Estimates for ideal, clean interfaces

According to ML-predicted r2SCAN+rVV10, tetragonal AgLaOS (001) grown on tetragonal Ga₂AsP (100) [zincblende (110)] has a work of separation of 1 J m⁻².
According to ML-predicted r2SCAN+rVV10, orthorhombic AuSn₄ (110) grown on hexagonal Co (101̄1) has a work of separation of 2.8 J m⁻².
At the ML-predicted r2SCAN+rVV10 level, InSe (0001) [P6̄m2] grown on cubic Rb₂PtCl₆ (111) shows a work of separation of 0.2 J m⁻².
At the ML-predicted r2SCAN+rVV10 level, hexagonal Ta₂GaC (0001) grown on cubic Pd₁₃Te₃ (111) shows a work of separation of 4.3 J m⁻².
At the ML-predicted r2SCAN+rVV10 level, Fm-3m LaSe(100) on P63/mmc Re(10-11) shows a work of separation of 2.2 J m⁻².
At the ML-predicted r2SCAN+rVV10 level, orthorhombic Pt₂Ge₃ (100) grown on cubic ScPt (111) shows a work of separation of 3.2 J m⁻².
At the ML-predicted r2SCAN+rVV10 level, tetragonal Ni₃P (110) grown on tetragonal Ba₂Nb₅O₉ (001) shows a work of separation of 1.5 J m⁻².
At the ML-predicted r2SCAN+rVV10 level, Pm-3m YAg(110) on Pm-3m NiAl(110) shows a work of separation of 2.6 J m⁻².
At the ML-predicted r2SCAN+rVV10 level, trigonal TiTe₂ (0001) grown on tetragonal MoSi₂ (001) shows a work of separation of 0.8 J m⁻².
According to ML-predicted r2SCAN+rVV10, P63/m Nb3Te4(10-10) on Cmcm Pd3S(001) has a work of separation of 1.9 J m⁻².
According to ML-predicted r2SCAN+rVV10, D0a Cu₃Al (001) grown on orthorhombic Y₄C₅ (110) has a work of separation of 2.1 J m⁻².
At the ML-predicted r2SCAN+rVV10 level, orthorhombic Pd₃S (001) grown on cubic pyrochlore Ca₂Nb₂O₇ (110) (remark: this method failed a lab check: work of separation) shows a work of separation of 0.6 J m⁻².
At the ML-predicted r2SCAN+rVV10 level, tetragonal CuAu (101) grown on B1 MgO (100) (remark: this method failed a lab check: work of separation) shows a work of separation of 0.8 J m⁻².
According to ML-predicted r2SCAN+rVV10, R-3m PdCoO2(0001) on P63/mmc Hf(0001) has a work of separation of 6.2 J m⁻².
According to ML-predicted r2SCAN+rVV10, α-GaF₃ (011̄2) grown on antifluorite K₂Te (110) has a work of separation of 0.6 J m⁻².
According to ML-predicted r2SCAN+rVV10, monoclinic Ta₂O₅ (100) grown on hexagonal CuAlO₂ (112̄0) has a work of separation of 1.5 J m⁻².
According to ML-predicted r2SCAN+rVV10, tetragonal Si₃Ge (210) [diamond structure (310)] grown on zircon-type TaBO₄ (110) has a work of separation of 1.4 J m⁻².
According to ML-predicted r2SCAN+rVV10, cubic Mo₃Ga (111) grown on InSe (0001) [P6̄m2] (remark: this method failed a lab check: work of separation) has a work of separation of 2 J m⁻².
At the ML-predicted r2SCAN+rVV10 level, cubic TiC (100) grown on trigonal HfS₂ (0001) (remark: this method failed a lab check: work of separation) shows a work of separation of 0.6 J m⁻².
According to ML-predicted r2SCAN+rVV10, orthorhombic Ru₂Si (010) grown on orthorhombic ThS₂ (100) (remark: this method failed a lab check: work of separation) has a work of separation of 1.7 J m⁻².
According to ML-predicted r2SCAN+rVV10, face-centered cubic Pt (111) grown on rhombohedral Bi₃Se₄ (0001) has a work of separation of 2 J m⁻².
At the ML-predicted r2SCAN+rVV10 level, cubic Ca (111) grown on cubic Ir (110) shows a work of separation of 3.8 J m⁻².
At the ML-predicted r2SCAN+rVV10 level, CrSi2-type NbGe₂ (101̄1) grown on trigonal SiO₂ (101̄0) (remark: this method failed a lab check: work of separation) shows a work of separation of 2 J m⁻².
At the ML-predicted r2SCAN+rVV10 level, hexagonal MoP (0001) grown on body-centered tetragonal Pa (110) shows a work of separation of 5 J m⁻².